Estimated by a model fitted to DFT

Al2O3 in R-3c, #167, Na–vacancy pair moving on the Al sublattice, corundum, q=-5 by surrogate HSE06 hybrid DFT → migration barrier 2.54 eV
SiC in P63mc, #186, Co–vacancy pair moving on the C sublattice, 4H, q=+2 by ML-predicted r2SCAN meta-GGA → migration barrier 4.78 eV
GaP in F-43m, vanadium migration by the interstitial mechanism, zinc-blende, charge +2 by ML-predicted r2SCAN meta-GGA → migration barrier 1.47 eV
InGaAs2 in P-4m2, W migration by the interstitial mechanism, ordered zinc-blende, charge +2 by estimated r2SCAN meta-GGA → migration barrier 1.04 eV
GaN in P63mc, #186, W_i diffusion, wurtzite, q=0 by ML-HSE06 hybrid DFT → migration barrier 1.6 eV
TiO2 in I41/amd, P migration by the interstitial mechanism, anatase, charge -1 by ML-predicted r2SCAN meta-GGA → migration barrier 1.48 eV
ZnTe in F-43m, #216, Cr_i diffusion, zinc-blende, q=+2 by ML-estimated HSE06 hybrid DFT → migration barrier 0.76 eV